Zr6Al3Si2P4Pt3 in No. 189
functional: ML-r2SCAN
universal elastic anisotropy index: 0.42

Ta6MoSn in No. 200
functional: ML-r2SCAN
universal elastic anisotropy index: 0.250

Y5BiSb4 in No. 166
functional: ML-r2SCAN+rVV10
universal elastic anisotropy index: 1.09

Mg6Rh5Cu in No. 71
functional: ML-r2SCAN
universal elastic anisotropy index: 0.63